Values estimated by a neural network for materials that may not exist (not first-principles results)

- SnZrO$_{4}$ (101) surface (I4$_{1}$/a), from the bulk band edges: ML-hybrid DFT (HSE06) ionization potential (IP) 7.7 eV
- Sr$_{2}$P$_{2}$Se$_{7}$ (110) surface (C2/m), from the bulk band edges: ML-DFT (r2SCAN) ionization potential (IP) 5.6 eV
- CoHf2O5 (Cmc21), (110) surface, from the bulk band edges: ML-hybrid DFT (HSE06) ionization potential (IP) 6.3 eV
- NdNaSe$_{2}$ (0001) surface (R-3m), from the bulk band edges: ML-hybrid DFT (HSE06) (remark: 4f levels left out) ionization potential (IP) 4.0 eV
- SmTlS$_{2}$ (02-21) surface (R-3m), from the bulk band edges: ML-r2SCAN+rVV10 (remark: 4f levels left out) ionization potential (IP) 4.7 eV
- Be$_{2}$SeS (110) surface (I-42d), from the bulk band edges: ML-hybrid DFT (HSE06) ionization potential (IP) 6.7 eV
- Mn$_{2}$As$_{2}$O$_{7}$ (100) surface (C2/c), from the bulk band edges: ML-hybrid DFT (HSE06) ionization potential (IP) 7.0 eV
- Mg$_{5}$Cs$_{10}$Si$_{5}$Te$_{12}$S$_{8}$ (001) surface (C222), from the bulk band edges: ML-hybrid DFT (HSE06) ionization potential (IP) 4.0 eV
- BiAg$_{2}$Ba$_{6}$PO$_{12}$ (31-42) surface (R3m), from the bulk band edges: ML-DFT (r2SCAN) ionization potential (IP) 3.4 eV
- TaSbF$_{10}$ (01-1) surface (P-1), from the bulk band edges: ML-hybrid DFT (HSE06) ionization potential (IP) 12.1 eV
- ScLuBa$_{2}$H$_{2}$O$_{4}$ (210) surface (P2), from the bulk band edges: ML-hybrid DFT (HSE06) ionization potential (IP) 5.2 eV
- SiBO$_{3}$ (10-14) surface (R-3c), from the bulk band edges: ML-r2SCAN+U ionization potential (IP) 7.3 eV
- BaScBSe4 (P21/m), (001) surface, from the bulk band edges: ML-hybrid DFT (HSE06) ionization potential (IP) 3.1 eV
- V$_{2}$Ca$_{3}$Se$_{8}$ (10-11) surface (R-3m), from the bulk band edges: ML-hybrid DFT (HSE06) ionization potential (IP) 5.3 eV
- CdGa2Cl8 (Pc), (30-1) surface, from the bulk band edges: ML-hybrid DFT (HSE06) ionization potential (IP) 9.1 eV
- Ba$_{10}$As$_{6}$O$_{24}$Se (20-21) surface (P-3), from the bulk band edges: ML-DFT (r2SCAN) ionization potential (IP) 4.2 eV
- MgMnTiTe3 (C2/m), (20-1) surface, from the bulk band edges: ML-hybrid DFT (HSE06) ionization potential (IP) 4.9 eV
- HfMgN$_{2}$ (001) surface (I4$_{1}$/amd), from the bulk band edges: ML-DFT (r2SCAN) ionization potential (IP) 4.3 eV
- ThSrEu$_{2}$O$_{6}$ (110) surface (Fm-3m), from the bulk band edges: ML-hybrid DFT (HSE06) ionization potential (IP) 5.4 eV
- Sr$_{2}$Al$_{2}$B$_{4}$O$_{11}$ (010) surface (P-1), from the bulk band edges: ML-DFT (r2SCAN) ionization potential (IP) 6.5 eV
- GaNiI$_{4}$ (010) surface (P2$_{1}$/c), from the bulk band edges: ML-r2SCAN+rVV10 ionization potential (IP) 6.0 eV
- TiCrNaO$_{4}$ (101) surface (Imma), from the bulk band edges: ML-hybrid DFT (HSE06) ionization potential (IP) 4.2 eV
- SnCr$_{2}$Mg$_{3}$TeSe$_{7}$ (11-1) surface (P-1), from the bulk band edges: ML-hybrid DFT (HSE06) ionization potential (IP) 5.4 eV
- AlCa$_{3}$N$_{3}$ (111) surface (Cmcm), from the bulk band edges: ML-hybrid DFT (HSE06) ionization potential (IP) 2.8 eV
- Ca$_{2}$In$_{6}$PtO$_{8}$ (111) surface (Fm-3m), from the bulk band edges: ML-DFT (r2SCAN) ionization potential (IP) 4.7 eV
- Bi2(CrO4)3 (R-3), (0001) surface, from the bulk band edges: ML-DFT (r2SCAN) ionization potential (IP) 7.9 eV
- InAl3N4 (Pc), (100) surface, from the bulk band edges: ML-hybrid DFT (HSE06) ionization potential (IP) 6.3 eV
- Sc$_{2}$O$_{3}$ (111) surface (Ia-3), from the bulk band edges: ML-hybrid DFT (HSE06) ionization potential (IP) 7.5 eV
- InNaO$_{2}$ (01-12) surface (R-3m), from the bulk band edges: ML-hybrid DFT (HSE06) ionization potential (IP) 6.7 eV
- ZnBa$_{2}$PN (11-2) surface (P2$_{1}$/m), from the bulk band edges: ML-hybrid DFT (HSE06) ionization potential (IP) 3.2 eV
- Al$_{2}$SrSiS$_{3}$N$_{2}$ (001) surface (P2$_{1}$2$_{1}$2$_{1}$), from the bulk band edges: ML-hybrid DFT (HSE06) ionization potential (IP) 6.1 eV
- Al$_{3}$Sm$_{5}$BaSi$_{9}$ON$_{20}$ (010) surface (P1), from the bulk band edges: ML-DFT (r2SCAN) (remark: 4f levels left out) ionization potential (IP) 4.3 eV